# Approximate values from a learned model for real and hypothetical materials (not first-principles results)

amorphous YZrOx (Y:Zr = 72:28) by ML-r²SCAN+rVV10 (remark: a learned potential made the glass) => volumetric mass density 5.23 g cm⁻³
GaP/Tb0.9Ba0.1O1.45 interface by ML-r²SCAN with hybrid band edges (remark: a learned potential made the glass; this method failed a lab check; 4f levels left out) => conduction band discontinuity ΔEc (positive if higher in Tb0.9Ba0.1O1.45) 1.02 eV